| compound | symmetry | system | method | remark | result |
|---|---|---|---|---|---|
| a-Si0.39Y0.32Sr0.29O1.55 | - | - | ML-HSE06 | a learned potential made the glass | estimated electronic gap counting tail states 5.34 eV |
| Ga4O7Sr | P212121 | - | ML-HSE06 | - | ΔHf -2.16 eV atom⁻¹ |
| ordered ZnSnSb1.5As0.5 | C2 | Sn-site Rh | an ML model of the study of a defect (r2SCAN+rVV10, against HSE06's band edges) | further charges may be stable | defect formation energy at mid-gap under the most favorable growth conditions 2.20 eV |
| a-Al0.43Ti0.34Si0.23O1.78 | - | - | ML-r2SCAN+rVV10 | a learned potential made the glass | Young's modulus E 112 GPa |
| Ta0.8Nd0.2O2.3/Si insulator-semiconductor interface | - | - | ML-r2SCAN with hybrid band edges | a learned potential made the glass; this method failed a lab check; 4f levels left out | conduction band offset (Ta0.8Nd0.2O2.3 minus Si) 0.87 eV |
| amorphous SiO2/HfO2 with an oxide layer of 50% Ga and 50% P | - | - | ML-r2SCAN | a learned potential made the glass; this method failed a lab check; the HfO2 is largely crystalline | ΔVth -0.156 V |
| cubic Ta(110) deposited on tetragonal CaZnF4(001) | - | - | ML-r2SCAN+rVV10 with HSE06 band edges | this method failed a lab check | Schottky barrier Φn 1.68 eV |
| Sr2Rh5Zn5 | Pmmm | - | ML-r2SCAN | - | intrinsic resistivity at 300 K 22.4 micro-ohm cm |
| YAu2Si2 | I4/mmm | - | ML-r2SCAN | - | average linear thermal expansivity at T = 300 K 14.3 10⁻⁶/K |
| ordered Hf2Ga0.5Al0.5P | P-6m2 | - | ML-LDA | - | rigidity modulus 79 GPa |
| ClO4Rb | P63mc | - | ML-r2SCAN | - | static dielectric constant 4.75 |
| ZnBeSe2 | Pmc21 | Se migration by the interstitial mechanism, path: the easiest | ML-HSE06 on a learned potential's paths | - | migration barrier 0.28 eV |
| Ga0.375Al0.625As/Al0.875Ga0.125As0.9375P0.0625 heterojunction (substrate: Al0.8125Ga0.1875P(110)) | - | - | ML-HSE06 with spin–orbit coupling | this method failed a lab check | band offset VBM(Al0.625Ga0.375As) − VBM(Al0.875Ga0.125As0.9375P0.0625) 0.22 eV |
| a-Te0.4As0.21Si0.17Ge0.12Se0.1 | - | - | ML-HSE06 | a learned potential made the glass | estimated electronic band gap ignoring tail states 1.61 eV |
| TaMn2S6 | C2/m | - | ML-r2SCAN+rVV10 | - | plasma frequency 2.03 eV |
| B2K3LaO6 | P21/c | - | ML-HSE06 | - | ΔHf -2.54 eV atom⁻¹ |